Ir3Ag2Fe2Zn2LaCa (space group P-1) by ML-DFT-r2SCAN → imaginary part of the dielectric constant due to interband transitions at 2 eV 21.4